{"compound": "Be24C9N4", "space_group": "#117", "method": "ML-HSE06", "predicted band gap [eV]": 2.21}
{"compound": "K2HfH6", "space_group": "C2/c", "method": "ML-HSE06", "predicted band gap [eV]": 4.19}
{"compound": "ZrK2F6", "space_group": "#136", "method": "ML-HSE06", "predicted band gap [eV]": 9.04}
{"compound": "Sr2Mn(BO3)2", "space_group": "P-1", "method": "ML-HSE06", "predicted band gap [eV]": 4.59}
{"compound": "GaLiRb2As2", "space_group": "#64", "method": "ML-HSE06+D3", "predicted band gap [eV]": 1.60}
{"compound": "Sc2SiO5", "space_group": "#14", "method": "ML-DD-r2SCANH with spin-orbit coupling", "predicted band gap [eV]": 7.57}
{"compound": "AlGe2Te", "space_group": "P-3m1", "method": "ML-HSE06", "predicted band gap [eV]": 0.88}
{"compound": "La5CaSb6", "space_group": "#143", "method": "ML-HSE06", "predicted band gap [eV]": 0.00}